A fitted model's guesses for possibly hypothetical materials (not simulated directly):

## amorphous 84Nb2O5-16Y2O3 (mol%)
ML-r2SCAN with HSE06's shift results
remark: a learned potential made the glass; this method failed a lab check
predicted E_Tauc: 4.24 eV

## Sn3Os10Ru2O30 in P1, #1
ML-r²SCAN results
lattice contribution to the thermal conductivity at 300 K (directional average, single isotope per element, r2SCAN + BTE): 16.4 W/m·K

## amorphous Nb72Sb20W8 oxide
ML-r²SCAN results
remark: a learned potential made the glass
ε_s: 20.5

## BaPSi3 in P2_1/m, #11
ML-r²SCAN results
Drude plasma energy ħΩ_p: 3.05 eV

## Re6ZrN7 in R-3m, #166
ML-r²SCAN results
ρ(300 K): 61 micro-ohm cm

## amorphous La84Zr16 oxide
ML-r2SCAN+rVV10 results
remark: a learned potential made the glass
density: 6.12 g/cm³

## HfC53 in F-43m, #216
ML-HSE results
ΔE_f: 0.21 eV per atom

## La dissolved in Al at 650 K
ML-r²SCAN results
free energy of grain boundary segregation: -1.80 eV

## 1L SnO supported on TiC(100)
ML-r2SCAN+rVV10 results
work of separation without relaxation: 0.77 J m⁻²

## AlZn6In2Sb3S6 in P2_1, #4
ML-HSE results
predicted bandgap: 1.55 eV

## amorphous SiO2–HfO2 dielectric stack incorporating a layer of Sm–Th–O with cation fractions of 50% Sm and 50% Th
ML-r²SCAN results
remark: a learned potential made the glass; this method failed a lab check; the HfO2 is largely crystalline
ΔVt: -0.426 V

## LaZn5/CdZnTe2(001)
ML-r2SCAN with HSE06 band edges results
remark: this method failed a lab check
n-type Schottky barrier: 0.31 eV

## interface of InxGa1−xAs (x = 0.75) with AlAs1−xSbx (x = 0.375), strained to GaAs (001)
ML-HSE06 + spin-orbit coupling results
remark: this method failed a lab check
valence-band offset (first layer minus the second layer): 0.12 eV

## Y10Bi2As14P in Fmmm, #69
ML-r2SCAN+rVV10 results
Drude plasma energy ħΩ_p: 4.11 eV

## R-3m Al4C3(0001) on P63/mmc MoS2(0001), fit 2
ML-r2SCAN+rVV10 with HSE06 band edges results
valence-band offset (film minus the substrate): 0.64 eV

## AuCr/ZrO2 stack
ML-r²SCAN results
remark: a learned potential made the glass; this method failed a lab check
EWF: 4.28 eV

## amorphous 45SiO2-36.7TiO2-18.3B2O3 (mol%)
ML-r2SCAN+rVV10 results
remark: a learned potential made the glass
E: 55 GPa

## Mo3Ga in Cmc2_1, #36, (010) facet
ML-r²SCAN results
E_vac − E_F: 4.54 eV

## interface of ZnTe with In0.75Ga0.25As0.25P0.75, strained to InP (001)
ML-HSE06 + spin-orbit coupling results
remark: this method failed a lab check
conduction-band offset (second layer minus the first layer): -1.18 eV

## BaSr4Ti8Sn3O24 in Pmm2
ML-r²SCAN results
ΔE_f: -3.08 eV per atom

## Pm-3m TmIn3(100) on I4/mcm W5Si3(110)
ML-r2SCAN+rVV10 results
remark: this method failed a lab check
work of separation (WoS): 2.81 J m⁻²

## Li2HgGeTe4 in I-42m, #121
ML-r2SCAN+rVV10 results
B_0: 29.8 GPa

## CdN in P4_2/mnm, #136, (201) facet
ML-r²SCAN results
surface energy per unit area: 0.52 J m⁻²

## Sr4P2BrCl in P-4, #81
ML-r2SCAN+rVV10 results
shear modulus G: 21.4 GPa